monoclinic NbSi15B8P8 (space group C2) by ML-DD-r2SCANH with spin-orbit coupling → excess of the least direct gap over the band gap by DD-r2SCANH 0.106 eV
rhombohedral Bi3Sr7NaSe3 (space group R3) by ML-DD-r2SCANH with spin-orbit coupling → excess of the least direct gap over the band gap by DD-r2SCANH 0.000 eV
trigonal Ge2CN4 (space group P-3m1) by ML-DD-r2SCANH with spin-orbit coupling → excess of the least direct gap over the band gap by DD-r2SCANH 0.100 eV
NaNdW2O8 (space group I-4) by ML-DD-r2SCANH (remark: 4f levels left out) → excess of the least direct gap over the band gap by DD-r2SCANH 0.028 eV
tetragonal Rb2KPS4 (space group I-42m) by ML-DD-r2SCANH → excess of the least direct gap over the band gap by DD-r2SCANH 0.002 eV
monoclinic Re2RbCs3N6 (space group Cm) by ML-DD-r2SCANH with spin-orbit coupling → excess of the least direct gap over the band gap by DD-r2SCANH 0.044 eV
triclinic InAl3Ba8Sb4Se6S18 (space group P1) by ML-DD-r2SCANH with spin-orbit coupling → excess of the least direct gap over the band gap by DD-r2SCANH 0.026 eV
cubic Sn2Gd2O7 (space group Fd-3m) by ML-DD-r2SCANH with spin-orbit coupling → excess of the least direct gap over the band gap by DD-r2SCANH 0.000 eV
orthorhombic TlIn3O8H5Br (space group Pmn2_1) by ML-DD-r2SCANH with spin-orbit coupling → excess of the least direct gap over the band gap by DD-r2SCANH 0.005 eV
monoclinic Ag2BaSiTe2S2 (space group C2) by ML-DD-r2SCANH with spin-orbit coupling → excess of the least direct gap over the band gap by DD-r2SCANH 0.267 eV
orthorhombic TaZn2N3 (space group Cmc2_1) by ML-DD-r2SCANH with spin-orbit coupling → excess of the least direct gap over the band gap by DD-r2SCANH 0.155 eV
tetragonal CdB2Te4 (space group I-4) by ML-DD-r2SCANH with spin-orbit coupling → excess of the least direct gap over the band gap by DD-r2SCANH 0.069 eV